Rough figures, taken from calculations and perturbed at random.

The approximate HSE06 hybrid DFT complex binding energy ((W_Hf–H_i)× formed from W_Hf• + H_i′, energy cost of separating the pair) for W on Hf's site next to interstitial H in HfZrO4 (Pc, an ordered alloy) is about 0.56 eV.
For Lu substituting for Hf next to Ti substituting for Hf in baddeleyite-type hafnium dioxide, the complex binding energy ((Lu_Hf–Ti_Hf)• formed from Lu_Hf× + Ti_Hf•, energy cost of separating the pair) at the approximate HSE06 hybrid DFT level of theory is -0.02 eV.
Question: For Sr on Hf's site next to a vacancy of O in monoclinic HfO2 (P21/c) (remark: the host may rearrange around Sr_Hf–v_O(+2); a lower state of Sr_Hf–v_O(+2) may be missing; the host may rearrange around Sr_Hf(0)), what is the complex binding energy ((Sr_Hf–V_O)•• formed from Sr_Hf× + V_O••, energy cost of separating the pair) in approximate r2SCAN meta-GGA? Answer: 1.18 eV.
The approximate PBE0 prediction for the complex binding energy ((V_Be–H_i)× formed from V_Be′ + H_i•, energy cost of separating the pair) of a vacancy of Be next to interstitial H in wurtzite BeO (P63mc) is about 3.29 eV.
For P substituting for Se next to P substituting for Se in 2H-tungsten(IV) selenide (remark: P_Se–P_Se(-2) has its parts in two layers), we find the approximate r2SCAN meta-GGA complex binding energy ((P_Se–P_Se)′′ formed from P_Se′ + P_Se′, energy cost of separating the pair) to be 0.05 eV.
Going by approximate HSE06 hybrid DFT, the complex binding energy ((O_N–N_i)′′ formed from O_N• + N_i′′′, energy cost of separating the pair) for O substituting for N next to a N interstitial in 2H-aluminium nitride (remark: O_N–N_i(-2) has rearranged away from the named sites) should be about 4.3 eV.
